Surrogate-model predictions

Q: What does surrogate HSE06 give for C replacing an O atom paired with K at a Hf site in m-HfO2 (remark: shallow levels aren't counted)?
A: The distance of the +5/+3 level below the conduction band is 4.44 eV.